# ML estimates for known or invented materials (not simulated directly)

[ML-r2SCAN+rVV10] monoclinic TaAg₂SbO₆ (space group P2₁/c): formation energy = -1.72 eV per atom
[ML-r²SCAN] monoclinic Cu₄Al₂HfGeSe₈ (space group P2₁/c): formation energy = -0.66 eV per atom
[ML-r2SCANh] Pb23PtSb8(BO3)8 (space group P3): formation energy = -1.34 eV per atom
[ML-r²SCAN] hexagonal Ti₁₆B₃₁C (space group P6̄m2): formation energy = -1.04 eV per atom